Surrogate-model predictions (not calculations):

palladium tetrafluoride (110)/Bi4O7(010) / ML-r2SCAN+rVV10 with HSE06 band edges / valence-band edge of the film above that of the substrate: -1.29 eV
V3B4(001)/cobalt triantimonide (110) / ML-r2SCAN+rVV10 with HSE06 band edges (remark: this method failed a lab check) / electron injection barrier: 0.61 eV
HfTi3O8 (P1), native Hf interstitial, optimal growth conditions for forming the defect / ML-r2SCAN with HSE06 band edges (remark: further charges may be stable) / formation energy with the Fermi level at midgap: -0.63 eV
Ba4GeBi4 (P4_2/nmc) / ML-GGA-PBEsol / resistivity ρ at 300 K: 140 μΩ cm
Y3Pd2Ag2 (Cmmm) / ML-r²SCAN / plasma frequency: 4.03 eV
La2Tc3O9 (P-3c1) / ML-r²SCAN / predicted band gap E_g: 1.44 eV
Mg3Ni2Ir3B (P-62m) / ML-r²SCAN / plasma frequency: 3.99 eV
monolayer SnSe on Sn(100) / ML-r2SCAN+rVV10 with HSE06 band edges (remark: this method failed a lab check) / electron injection barrier: 0.72 eV